Crystal & Space group & Case & Theory & Remark & Result \\
\hline
Mg3OsO6 & P4/nmm & Mg and O on each other's sites, charge: 0 & ML-DFT-r2SCAN & - & total energy change on exchanging the positions of two nearby atoms 6.43 eV \\
RaNiSb & P21/c & - & ML-DFT-r2SCAN & - & compression modulus 44.4 GPa \\
MgMnTe2 & I-42d & - & ML-DFT-HSE06 & - & high-frequency dielectric constant 5.42 \\
melt-quenched amorphous Y2O3–SiO2–La2O3 (42.9 mol% Y2O3, 41.3 mol% SiO2, 15.9 mol% La2O3) & - & - & ML-r²SCAN+rVV10 & a learned potential made the glass & modulus of elasticity 96 GPa \\
Ta5W2C5 & P4/nmm & - & ML-DFT-r2SCAN & - & shear modulus 205 GPa \\
SiNiO3 & Pnma & (121) surface & ML-DFT-r2SCAN & - & surface energy σ 1.26 J/m2 \\
SbON2 & Fddd & (0 1 0) surface plane & ML-r²SCAN+rVV10 & - & valence band maximum below the vacuum level 5.31 eV \\
Ti5Ga2Si & I4/mcm & - & ML-DFT-r2SCAN & - & ΔH_f -0.54 eV/atom \\
strontium pyroniobate & Ima2 & - & ML-DFT-PBEsol & - & ΔH_f -3.02 eV/atom \\
orthorhombic Sr3As4(010)/cubic InAs(110) interface & - & - & ML-r²SCAN+rVV10 with HSE06 band edges & - & VBO (Sr3As4 relative to InAs) 0.12 eV \\
melt-quenched amorphous Al0.56La0.25B0.19O0.78N0.48 & - & - & ML-DFT-r2SCAN & a learned potential made the glass & static dielectric constant 13.5 \\
hexagonal C(0001)/monoclinic BiSe2(100) interface & - & - & ML-r²SCAN+rVV10 with HSE06 band edges & this method failed a lab check & electron injection barrier 0.14 eV \\
melt-quenched amorphous Ta2O5–HfO2–TiO2 (77 mol% Ta2O5, 14.2 mol% HfO2, 8.8 mol% TiO2) & - & - & ML-r²SCAN+rVV10 & a learned potential made the glass & modulus of elasticity 96 GPa \\
Ca2SmTaO6 & P21 & Fe on Ta's site, in the growth that favours it most & ML-r²SCAN with HSE06 band edges & further charges may be stable & ΔH_f (E_F = E_VBM + E_g/2) 0.03 eV \\
MnAsF4 & I4/mcm & (1 0 0) surface plane, from the bulk band edges & ML-DFT-r2SCAN & - & valence band maximum below the vacuum level 6.46 eV \\
melt-quenched amorphous Bi2O3–ZrO2–SrO (38.9 mol% Bi2O3, 45.8 mol% ZrO2, 15.3 mol% SrO) & - & - & ML-r²SCAN with HSE06's shift & a learned potential made the glass; this method failed a lab check & predicted E_g (Tauc) 3.40 eV \\